Estimates for ideal, clean interfaces

Crystal; Method; Remark; Work of separation [J/m²]
orthorhombic As2O5(100) with a tetragonal Ba3In2O6(001) overlayer; ML-predicted r²SCAN+rVV10; -; 1.4
P63/mmc Ti2AlC(0001) on P4/nmm TaMoN(001); ML-predicted r²SCAN+rVV10; -; 3.4
rhombohedral La4Ti3O12(0001) with an α2-Ti3Al(0001) overlayer; ML-predicted r²SCAN+rVV10; this method failed a lab check: work of separation; 2.2
Fd-3m YIr2(111) on Pnma TcP3(100); ML-predicted r²SCAN+rVV10; this method failed a lab check: work of separation; 3.4